Task: estimate the ML-r2SCAN+rVV10 with HSE06 band edges result for ML Bi2Se3 on an Ag(110) electrode (remark: this method failed a lab check).
Answer: n-SBH -0.9 eV

Q: What does ML-r2SCAN+rVV10 with HSE06 band edges give for monolayer PtSe2 on Sn(101) (remark: this method failed a lab check)?
A: The n-SBH is 0.7 eV.

Task: estimate the ML-r2SCAN+rVV10 with HSE06 band edges result for monolayer GeS on Sn(101) (remark: this method failed a lab check).
Answer: n-SBH 1.0 eV

Q: What does ML-r2SCAN+rVV10 with HSE06 band edges give for monolayer α-In2Se3 (tetrahedral In down) on Ag(110) (remark: this method failed a lab check)?
A: The n-SBH is 0.1 eV.

Task: estimate the ML-r2SCAN+rVV10 with HSE06 band edges result for monolayer TiS3 on Mo(100) (remark: this method failed a lab check).
Answer: n-SBH 0.0 eV

Task: estimate the ML-r2SCAN+rVV10 with HSE06 band edges result for monolayer InSe on W(100) (remark: this method failed a lab check).
Answer: n-SBH 1.1 eV

Q: What does ML-r2SCAN+rVV10 with HSE06 band edges give for ML phosphorene on a NbSe2 electrode (remark: this method failed a lab check)?
A: The n-SBH is 1.3 eV.

Q: What does ML-r2SCAN+rVV10 with HSE06 band edges give for ML SnS on an Ir(111) electrode (remark: this method failed a lab check)?
A: The n-SBH is 1.0 eV.

Q: What does ML-r2SCAN+rVV10 with HSE06 band edges give for ML antimonene on a NiAl(110) electrode (remark: this method failed a lab check)?
A: The n-SBH is 0.7 eV.

Q: What does ML-r2SCAN+rVV10 with HSE06 band edges give for ML BiOBr on a Ni(111) electrode (remark: this method failed a lab check)?
A: The n-SBH is -0.5 eV.

Task: estimate the ML-r2SCAN+rVV10 with HSE06 band edges result for ML Sb2Te3 on a NiSi2(111) electrode (remark: this method failed a lab check).
Answer: n-SBH -0.2 eV

Task: estimate the ML-r2SCAN+rVV10 with HSE06 band edges result for ML MoSi2N4 on a Ta(110) electrode (remark: this method failed a lab check).
Answer: n-SBH 0.6 eV